Calculated results with some random noise added

Calculations on the complex formed by substitutional gold and the hydrogen interstitial in Si with approximate DFT-HSE06 yield an association energy (positive if bound) for E_F at the VBM of 0.36 eV. Calculations on a vacancy of O next to a vacancy of O in beta-Ga2O3 [C2/m] with approximate DFT-HSE06 yield an association energy (positive if bound) for v(O) (q = 0) + v(O) (q = +2) -> (v(O)-v(O)) (q = +2) of 0.5 eV. Calculations on the complex formed by a cadmium-for-gallium substitution and a cadmium-for-gallium substitution in GaN with approximate DFT-HSE06 yield an association energy (positive if bound) for E_F at the CBM of -0.27 eV. Calculations on the complex formed by a gallium-for-silicon substitution and the copper interstitial in alpha-quartz O₂Si with approximate DFT-HSE06 yield an association energy (positive if bound) for Ga(Si) (q = 0) + Cuᵢ (q = +1) -> (Ga(Si)-Cuᵢ) (q = +1) of 2.29 eV. With approximate DFT-HSE06, we obtain for C on Al's site next to a vacancy of Al in α-Al2O3 [R-3c] (remark: v_Al can rearrange into a lower defect) an association energy (positive if bound) for C(Al) (q = +1) + v(Al) (q = -1) -> (C(Al)-v(Al)) (q = 0) of 2.4 eV. With approximate DFT-HSE06, we obtain for the complex formed by a carbon antisite on the silicon site and the hydrogen interstitial in β-CSi an association energy (positive if bound) for C(Si) (q = 0) + Hᵢ (q = +1) + e⁻ -> (C(Si)-Hᵢ) (q = 0) of 2.09 eV. With approximate DFT-HSE06, we obtain for the complex formed by a missing oxygen atom and a missing tin atom in cassiterite (O₂Sn) (remark: v_O–v_Sn can rearrange into a lower defect; v_Sn(0) can rearrange into a lower defect; the host may rearrange around v_Sn(0); v_Sn can rearrange into a lower defect) an association energy (positive if bound) for neutral defects of 3.91 eV. Calculations on the complex formed by a tin-for-indium substitution and a missing oxygen atom in monoclinic GaInO₄Zn [#10] (atomically ordered alloy) with approximate DFT-HSE06 yield an association energy (positive if bound) for Sn(In) (q = +1) + v(O) (q = +2) -> (Sn(In)-v(O)) (q = +3) of -0.84 eV. Calculations on C on O's site next to W on Hf's site in HfZrO4 [Pc] (an ordered alloy) with approximate DFT-HSE06 (remark: the host may rearrange around C_O–W_Hf(+6); C_O–W_Hf(+6) may not be converged; the host may rearrange around C_O(+4)) yield an association energy (positive if bound) for C(O) (q = +4) + W(Hf) (q = +2) -> (C(O)-W(Hf)) (q = +6) of 0.28 eV. Calculations on the complex formed by an yttrium-for-zirconium substitution and an yttrium-for-zirconium substitution in monoclinic O₂Zr [#14] with approximate DFT-HSE06 yield an association energy (positive if bound) for Y(Zr) (q = 0) + Y(Zr) (q = 0) -> (Y(Zr)-Y(Zr)) (q = 0) of 0.75 eV. Calculations on the complex formed by a magnesium-for-hafnium substitution and the hydrogen interstitial in o-HfO₂ [#29] with approximate DFT-HSE06 yield an association energy (positive if bound) for Mg(Hf) (q = -2) + Hᵢ (q = -1) -> (Mg(Hf)-Hᵢ) (q = -3) of -0.36 eV. Calculations on Ga on In's site next to Si on In's site in bixbyite In2O3 [Ia-3] with approximate DFT-HSE06 yield an association energy (positive if bound) for neutral defects of -0.16 eV. With approximate DFT-HSE06, we obtain for the complex formed by a beryllium-for-indium substitution and a beryllium-for-indium substitution in InP an association energy (positive if bound) for Be(In) (q = -1) + Be(In) (q = -1) -> (Be(In)-Be(In)) (q = -2) of -0.26 eV.